Surrogate-model predictions

Compound; Method; Remark; Result
cubic AuZn(111) covered by tetragonal FePt(100); estimated r2SCAN+rVV10; -; work of separation per unit area 3.42 J/m²
fluorite CaF₂(110) covered by CsCl-type NdCd(110); estimated r2SCAN+rVV10; this method failed a lab check: work of separation; work of separation per unit area 1.18 J/m²
Ccce AuSn4(010) on Fd-3m HfW2(111); estimated r2SCAN+rVV10; -; work of separation per unit area 3.67 J/m²
W(110)/RuB₂(110) interface; estimated r2SCAN+rVV10; this method has passed no lab check, and failed one on pairs that react; interface separation energy 5.23 J/m²
P63/mmc Cr2AlC(0001) on R-3m MgB9N(0001); estimated r2SCAN+rVV10; this method failed a lab check: work of separation; work of separation per unit area 4.94 J/m²
Cd(0001)/VSi-ended V₃Si(001) interface; estimated r2SCAN+rVV10; this method has passed no lab check, and failed one on pairs that react; interface separation energy 2.07 J/m²
marcasite-type NiSb₂(101) covered by rutile IrO₂(110); estimated r2SCAN+rVV10; -; work of separation per unit area 1.91 J/m²
tetragonal HfO₂(001) covered by bcc K(110); estimated r2SCAN+rVV10; this method failed a lab check: work of separation; work of separation per unit area 0.68 J/m²
fcc Al(110) covered by hexagonal Zr(10-10); estimated r2SCAN+rVV10; -; work of separation per unit area 3.26 J/m²
zinc-blende BeTe(110) covered by β-PbF₂(111); estimated r2SCAN+rVV10; -; work of separation per unit area 0.78 J/m²
rhombohedral GaF₃(11-20) covered by rhombohedral Y₂C(0001); estimated r2SCAN+rVV10; this method failed a lab check: work of separation; work of separation per unit area 3.7 J/m²
trigonal CaI₂(0001) covered by AlB2-type YSi₂(11-20); estimated r2SCAN+rVV10; this method failed a lab check: work of separation; work of separation per unit area 0.27 J/m²
Au(111)/V₂O₅(001) interface; estimated r2SCAN+rVV10; this method failed a lab check: a work of adhesion's change between two substrates; interface separation energy 0.51 J/m²
orthorhombic W₂C(111) covered by β-W(100); estimated r2SCAN+rVV10; -; work of separation per unit area 5.58 J/m²
cubic K₂Se(110) covered by monoclinic InTaO₄(110); estimated r2SCAN+rVV10; -; work of separation per unit area 1.42 J/m²
Pm-3m ThTe(100) on P-4m2 Ga2AsP(112) [zincblende (110)]; estimated r2SCAN+rVV10; this method failed a lab check: work of separation; work of separation per unit area 2.57 J/m²
P-3m1 TiTe2(0001) on P-3m1 MgBe2N2(10-11); estimated r2SCAN+rVV10; this method failed a lab check: work of separation; work of separation per unit area 0.41 J/m²
rhombohedral SmSI(0001) covered by hexagonal K₃Sb(0001); estimated r2SCAN+rVV10; -; work of separation per unit area 0.41 J/m²
tetragonal BaTiO₃(110) covered by cubic InP(110); estimated r2SCAN+rVV10; -; work of separation per unit area 1.15 J/m²
rhombohedral KLuS₂(0001) covered by cubic SrPd₂(100); estimated r2SCAN+rVV10; this method failed a lab check: work of separation; work of separation per unit area 0.98 J/m²
Pa-3 PtAs2(110) on P21/c As2Se3(010); estimated r2SCAN+rVV10; -; work of separation per unit area 0.64 J/m²
P-1 CaGe2O5(100) on P4/nmm WO3(001); estimated r2SCAN+rVV10; -; work of separation per unit area 0.71 J/m²
cubic ErAuSn(110) covered by hexagonal La(0001); estimated r2SCAN+rVV10; this method failed a lab check: work of separation; work of separation per unit area 2.37 J/m²
Cd(0001)/Ga-ended Ti₂GaC(0001) interface; estimated r2SCAN+rVV10; this method has passed no lab check, and failed one on pairs that react; interface separation energy 1.46 J/m²
Fm-3m Rh(100) on Pm-3m Ba3SnO(111); estimated r2SCAN+rVV10; -; work of separation per unit area 2.85 J/m²
Heusler Co₂MnGe(111) covered by tetragonal Nb₄O₅(201); estimated r2SCAN+rVV10; -; work of separation per unit area 2.96 J/m²
orthorhombic Mg₂SiO₄(100) covered by rhombohedral MoB₂(10-11); estimated r2SCAN+rVV10; this method failed a lab check: work of separation; work of separation per unit area 1.53 J/m²
orthorhombic Cs₂S₃(110) covered by orthorhombic Ir₂Si(001); estimated r2SCAN+rVV10; this method failed a lab check: work of separation; work of separation per unit area 0.86 J/m²
R-3m LaCuO2(11-20) on P63/mmc WSe2(0001); estimated r2SCAN+rVV10; -; work of separation per unit area 0.44 J/m²
Pbcn W2C(101) on Fm-3m TiN(100); estimated r2SCAN+rVV10; -; work of separation per unit area 3.28 J/m²
Pna21 ZnSiN2(010) on P21/m ZrS3(001); estimated r2SCAN+rVV10; -; work of separation per unit area 0.37 J/m²
hexagonal Pd₂Si(0001) covered by hexagonal NbB₂(10-11); estimated r2SCAN+rVV10; -; work of separation per unit area 2.71 J/m²